Estimates from a network trained on simulations (not simulated directly)

Within an ML model of a dielectric-dependent hybrid + SOC, the β-Al$_{1.25}$In$_{0.25}$Ga$_{0.5}$O$_3$–β-(Al$_x$Ga$_{1-x}$)$_2$O$_3$ (x = 0.375) heterointerface, strained to β-Al$_{1.25}$Ga$_{0.75}$O$_3$ ($\bar{2}$01) (remark: this method failed a lab check) is found to have a CBO (second layer relative to the first layer) of -0.11 eV.
Within an ML model of a dielectric-dependent hybrid + SOC, the NaNbO$_3$–LaScO$_3$ heterointerface, strained to SrTiO$_3$ (001) (remark: this method failed a lab check) is found to have a CBO (second layer relative to the first layer) of 2.97 eV.
the β-(In$_x$Ga$_{1-x}$)$_2$O$_3$ (x = 0.25)–β-Al$_{1.5}$In$_{0.25}$Ga$_{0.25}$O$_3$ heterointerface, strained to β-Al$_{0.5}$In$_{0.25}$Ga$_{1.25}$O$_3$ ($\bar{2}$01) was studied in an ML model of a dielectric-dependent hybrid + SOC (remark: this method failed a lab check), where its CBO (second layer relative to the first layer) equals 1.10 eV.
the β-(Al$_x$Ga$_{1-x}$)$_2$O$_3$ (x = 0.375)–β-Al$_x$In$_{1-x}$GaO$_3$ (x = 0.75) heterointerface, strained to β-AlScO$_3$ (001) was studied in an ML model of a dielectric-dependent hybrid + SOC (remark: this method failed a lab check), where its CBO (second layer relative to the first layer) equals -0.29 eV.